Estimates, from a fitted model

Table. ML-estimated stiffness coefficient C44 [gigapascals].
lutetium silicide (Lu2Si) (#140) 52
Nb0.78Mn2.22 intermetallic 95
Re0.99Fe0.01 intermetallic 165
Rb3LuBr6 5.6
SrRuF6 26.8
Ag3 Al3 Cs2 S10 Tm2 15.7
NbSb 82
C2 Ge1 Mo5 131
Ir0.13Pt0.87 intermetallic 90
Rb2NaLaCl6 7.6
Al0.95O0.99Se0.01 88
Nb3Zn7 intermetallic (#229) 92
Hf4Ge3C 84
Ru0.3Pd0.7 intermetallic 113
lutetium nickel gallium germanide (Lu3Ni3Ga2Ge) 70
K5Hf2SbF18 13.4
ordered Cs0.5K0.5Cl 5.3
MoNbCo intermetallic (#229) 82
Sc2Sn17 intermetallic 21.2
Ir0.98Co0.02 256
Ag0.87Te0.13 29.4
indium orthoarsenate (InAsO4) 51
Yb3In intermetallic 28.5
Se0.06Te0.94 (#152) 28.9